Machine-learning estimates for materials that may not exist:

| Compound | Symmetry | Theory | Result |
|---|---|---|---|
| monoclinic YPb2PO6 | #12 | ML-r2SCAN | mean electron mass 0.48 m_e |
| tetragonal Cd2HgMgS4 | #121 | ML-r²SCANh | predicted band gap 2.25 eV |